Neural-network predictions (not first-principles results):

When amorphous Al52Ti38Y10 oxide is calculated with ML-r²SCAN+rVV10 (remark: a learned potential made the glass), the gravimetric density is 3.74 g/cm^3.
When W–B glass (72 at.% W and 28 at.% B) is calculated with ML-r²SCAN (remark: a learned potential made the glass), the gravimetric density is 16.52 g/cm^3.